Machine-learning estimates, not calculations

## hexagonal BN, I_N-Y_B complex
estimated HSE06 results
remark: shallow levels aren't counted
transition level above valence band (+2/+1): 2.69 eV

## monoclinic ZrO2 (P21/c), complex of Si substituting for Zr and one Se atom in place of a host O atom at nearest-neighbour separation
estimated HSE06 results
remark: shallow levels aren't counted
+4/+2 level relative to the VBM: 1.09 eV

## InGaZnO4 (P2/m), one Ba atom in place of a host In atom with a single Ga vacancy as its nearest neighbour, an ordered alloy
ML-HSE06 results
remark: shallow levels aren't counted
energy of the 0/-1 transition above the valence band top: 1.35 eV

## Y2O3 (Ia-3), interstitial Sc diffusion, bixbyite, charge +3
ML-HSE06 results
activation energy for migration: 1.74 eV

## zinc-blende InP (F-43m), B on In's site next to interstitial Mn
ML-estimated HSE06 results
energy lowering upon pairing, B_In(0) + Mn_i(+2) → B_In–Mn_i(+2): 0.39 eV

## Al2O3 (R-3c), Pd atom at an interstitial site carrying total charge +4, corundum
ML-estimated r2SCAN results
long-range migration barrier: 4.28 eV

## 4H-SiC (P63mc), one Cl atom in place of a host C atom immediately neighbouring one Cl atom in place of a host C atom
ML-predicted HSE06 results
energy gain upon Cl_C(+1) + Cl_C(+2) → Cl_C–Cl_C(+3): 0.07 eV

## polar orthorhombic HfO2, 1NN complex of the Lu_Hf substitutional defect with N on the O sublattice
ML-HSE06 results
fixed-charge binding energy (q = 0): 0.26 eV

## β-Si3N4, interstitial Sb atoms with charge -1
estimated HSE06 results
diffusion barrier: 0.32 eV

## cuprite Cu2O, carbon at an oxygen site next to a beryllium interstitial
ML-predicted HSE06 results
binding energy for all-neutral constituents: 2.94 eV

## hexagonal GeO2, Si occupying one Ge site paired with In on the Ge sublattice at nearest-neighbour distance
estimated HSE06 results
complex binding energy for total charge 0: 0.31 eV

## rhombohedral perovskite lanthanum aluminum oxide, complex formed by substitutional Hf on the Al site and an interstitial vanadium atom
ML-predicted HSE06 hybrid DFT results
binding energy (positive if they attract) (Hf_Al(+1) + vanadium_i(0) → Hf_Al–vanadium_i(+1)): 0.39 eV

## silicon, 1NN complex of a single F atom replacing Si with the Fe interstitial
ML-HSE06 results
remark: shallow levels aren't counted
energy of the +2/+1 transition below the conduction band bottom: 1 eV

## YF3 (Pnma), Sn migration by the interstitial mechanism, orthorhombic, charge 0
ML-r2SCAN results
migration enthalpy: 0.71 eV

## ZnO (P63mc), interstitial Fe diffusion, wurtzite, charge +2
ML-r2SCAN results
hopping barrier for long-range diffusion: 0.72 eV

## quartz (SiO2) (P3221), first-neighbour pair formed by a single B atom replacing Si and the O interstitial
surrogate HSE06 results
binding energy in the neutral charge state: 1.99 eV

## Si2N2O (Cmc21), vacancy on the Si site beside Re replacing a Si atom
ML-estimated HSE06 results
remark: shallow levels aren't counted
ε(-1/-2) − E_V: 3.51 eV

## zinc-blende SiGe (F-43m), Sb on Si's site next to interstitial Cu, an ordered alloy
ML-predicted HSE06 results
binding energy (positive if they attract) (between neutral defects): 0.67 eV

## zircon-type ZrSiO4, complex of boron at a silicon site and a K_i interstitial
ML-predicted HSE06 results
remark: shallow levels aren't counted
+1/0 thermodynamic level (from VBM): 0.89 eV

## rock-salt MgO, arsenic atom occupying an oxygen site next to substitutional gallium on the magnesium sublattice
ML-predicted HSE06 results
remark: shallow levels aren't counted
ε(+2/+1) referenced to the valence band edge: 1.58 eV

## Hf0.5Zr0.5O2 in hafnia's polar orthorhombic form, with Hf and Zr in alternate (001) planes, first-neighbour pair formed by a vacancy left by a missing Zr atom and As at a site normally held by O
estimated HSE06 results
association energy for As_O(+5) + v_Zr(0) → As_O–v_Zr(+5): 6.7 eV

## ZnTe, substitutional S on the Te sublattice diffusing with a Te vacancy with charge -2, zinc-blende
estimated HSE06 results
migration enthalpy: 2.29 eV

## hexagonal GaN, complex of the Hf_Ga substitutional defect and a single Ca atom replacing Ga at nearest-neighbour separation
ML-estimated HSE06 results
charge-conserving binding energy for Ca_Ga(0) + Hf_Ga(+1) → Ca_Ga–Hf_Ga(+1): 0.24 eV

## TaN (P-6m2), Pt migration by the vacancy mechanism, WC-type, on N's site, paired with a vacancy of N
ML-r2SCAN results
rate-limiting migration barrier: 5.01 eV